Estimated by a model fitted to DFT

## PdSb2 (100) (Pa-3) deposited on Mo (110) (Im-3m)
estimated r2SCAN+rVV10 results
work per unit area to separate the interface into two free surfaces: 2.63 J m⁻²

## Pbcn W2C(010) on P-3m1 ZrTe2(0001)
estimated r2SCAN+rVV10 results
work per unit area to separate the interface into two free surfaces: 1.67 J m⁻²

## P4/nmm ZrS(001) on Cmmm Nb5B6(010)
estimated r2SCAN+rVV10 results
work per unit area to separate the interface into two free surfaces: 2.57 J m⁻²

## Ti (10-10) (P6_3/mmc) deposited on ScPt3 (111) (Pm-3m)
estimated r2SCAN+rVV10 results
work per unit area to separate the interface into two free surfaces: 5.16 J m⁻²

## TiAl (001) (P4/mmm) deposited on Ba3As2O8 (01-15) (R-3m)
estimated r2SCAN+rVV10 results
remark: this method failed a lab check: work of separation
work per unit area to separate the interface into two free surfaces: 2.36 J m⁻²

## F-43m GaAs(100) on F-43m TiCoSb(110)
estimated r2SCAN+rVV10 results
work per unit area to separate the interface into two free surfaces: 1.83 J m⁻²

## F-43m VFeSb(110) on P-4m2 InGaP2(112) [zincblende (110)]
estimated r2SCAN+rVV10 results
work per unit area to separate the interface into two free surfaces: 2.53 J m⁻²

## NiAl (110) on a Mo-terminated A15-structured Mo3Si (110) substrate
estimated r2SCAN+rVV10 results
remark: this method has passed no lab check, and failed one on pairs that react
reversible work per unit area to separate the interface into two free surfaces: 4.17 J m⁻²

## ScPt3 (110) (Pm-3m) deposited on Zr5Te6 (10-11) (P-3m1)
estimated r2SCAN+rVV10 results
work per unit area to separate the interface into two free surfaces: 2.61 J m⁻²

## SnSe (100) (Pnma) deposited on ZnSb (001) (Pbca)
estimated r2SCAN+rVV10 results
work per unit area to separate the interface into two free surfaces: 0.29 J m⁻²

## RuO2 (100) (P4_2/mnm) deposited on Na2PtO2 (010) (Immm)
estimated r2SCAN+rVV10 results
remark: this method failed a lab check: work of separation
work per unit area to separate the interface into two free surfaces: 1.41 J m⁻²

## F-43m BP(110) on Fm-3m CeO2(110)
estimated r2SCAN+rVV10 results
work per unit area to separate the interface into two free surfaces: 1.08 J m⁻²

## P63mc CdS(10-10) on R-3m SmSI(0001)
estimated r2SCAN+rVV10 results
work per unit area to separate the interface into two free surfaces: 0.23 J m⁻²

## FePt (101) (P4/mmm) deposited on TaGe2 (10-11) (P6_222)
estimated r2SCAN+rVV10 results
work per unit area to separate the interface into two free surfaces: 3.22 J m⁻²

## Im-3m V(111) on R-3m Sb(0001)
estimated r2SCAN+rVV10 results
work per unit area to separate the interface into two free surfaces: 2.98 J m⁻²

## WB (001) (I4_1/amd) deposited on Bi2Ru2O7 (100) (Fd-3m)
estimated r2SCAN+rVV10 results
work per unit area to separate the interface into two free surfaces: 1.97 J m⁻²

## TiAl(101) on Ga-ended Ti2GaC(0001) (211 MAX structure)
estimated r2SCAN+rVV10 results
remark: this method has passed no lab check, and failed one on pairs that react
reversible work per unit area to separate the interface into two free surfaces: 3.27 J m⁻²

## TaC (100) (Fm-3m) deposited on K2Pt (110) (Fm-3m)
estimated r2SCAN+rVV10 results
remark: this method failed a lab check: work of separation
work per unit area to separate the interface into two free surfaces: 1.08 J m⁻²

## YSi2 (11-20) (P6/mmm) deposited on WC (10-11) (P-6m2)
estimated r2SCAN+rVV10 results
work per unit area to separate the interface into two free surfaces: 3.08 J m⁻²

## Pb (001) on a ZrO2 (110) (polar orthorhombic hafnia type) substrate
estimated r2SCAN+rVV10 results
remark: this method failed a lab check: a work of adhesion's change between two substrates
reversible work per unit area to separate the interface into two free surfaces: 0.59 J m⁻²

## I4/m Ti5Se4(100) on Fd-3m MgCu2(110)
estimated r2SCAN+rVV10 results
work per unit area to separate the interface into two free surfaces: 1.23 J m⁻²

## Nb3Te (111) (Pm-3n) deposited on IrGe4 (0001) (P3_121)
estimated r2SCAN+rVV10 results
work per unit area to separate the interface into two free surfaces: 3.7 J m⁻²

## Au (111) on a monazite-structured LaPO4 (001) substrate
estimated r2SCAN+rVV10 results
remark: this method failed a lab check: a work of adhesion's change between two substrates
reversible work per unit area to separate the interface into two free surfaces: 0.57 J m⁻²

## Im-3m W(110) on Fm-3m Tl2PtCl6(110)
estimated r2SCAN+rVV10 results
remark: this method failed a lab check: work of separation
work per unit area to separate the interface into two free surfaces: 1.07 J m⁻²